Calculated results with some random noise added

[approximate HSE06 hybrid DFT] ferroelectric orthorhombic hafnium oxide, (Al_Hf + Y_Hf) complex (remark: the host may rearrange around Al_Hf–Y_Hf(+2); the host may rearrange around Al_Hf–Y_Hf(+1)): transition level above valence band (+2/+1) = 0.71 eV
[approximate HSE06 hybrid DFT] 3C-SiC [F-43m], C on Si's site next to C on Si's site: binding energy (positive if they attract) (between neutral defects) = -0.25 eV
[approximate HSE06 hybrid DFT] beta-gallium oxide [C2/m], (Hf_Ga + Zn_Ga) complex: binding energy (positive if they attract) (Hf_Ga(+1) + Zn_Ga(-1) → Hf_Ga–Zn_Ga(0)) = 0.48 eV
[approximate HSE06 hybrid DFT] BN [F-43m], C on N's site next to a vacancy of N (remark: C_N–v_N can rearrange into a lower defect; v_N can rearrange into a lower defect): binding energy (positive if they attract) (C_N(-1) + v_N(+1) → C_N–v_N(0)) = 0.77 eV
[approximate HSE06 hybrid DFT] wurtzite gallium nitride, (P_N + Li_i) complex: binding energy (positive if they attract) (between neutral defects) = 0.33 eV
[approximate HSE06 hybrid DFT] HZO (HfZrO4) [Pc], (C_O + La_Hf) complex, chemically ordered alloy (remark: the host may rearrange around C_O–La_Hf(+5); C_O–La_Hf(+5) may not be converged; the host may rearrange around C_O(+6); C_O(+6) may not be converged): binding energy (positive if they attract) (C_O(+6) + La_Hf(-1) → C_O–La_Hf(+5)) = 1.74 eV
[approximate HSE06 hybrid DFT] diamond cubic Si [Fd-3m], Au on Si's site next to Bi on Si's site: transition level above valence band (0/-1) = 0.35 eV
[approximate HSE06 hybrid DFT] anatase titanium dioxide [I41/amd], N_O: transition level above valence band (+5/-1) = 2.55 eV
[approximate HSE06 hybrid DFT] alpha-quartz silica, (Mg_Si + Cu_i) complex (remark: Mg_Si–Cu_i can rearrange into a lower defect): binding energy (positive if they attract) (Mg_Si(-2) + Cu_i(+1) → Mg_Si–Cu_i(-1)) = 2.9 eV